Predictions of a model fitted to DFT for real and hypothetical materials

[ML-r²SCAN+rVV10] Cs2TcIBr5 [I4mm]: hole mass (in the ab plane) = 1.8 m_e
[ML-r²SCAN+U] K₃Mn₂Br₂Cl₅ [I4/mmm]: hole mass (in the ab plane) = 6 m_e
[ML-r2SCAN] NaSr₃BiO₆ [R3̄c]: hole mass (in the ab plane) = 4 m_e
[ML-r²SCAN+U] SrV(CO₃)₂ [R3̄]: hole mass (in the ab plane) = 15 m_e